Within ML-r2SCAN with HSE06 band edges, Bi_S in Cd3Cr9TeS15 (Pm) (under the most favorable growth conditions for the defect) (remark: further charges may be stable) is found to have a formation energy with Fermi level in mid gap of 1.82 eV.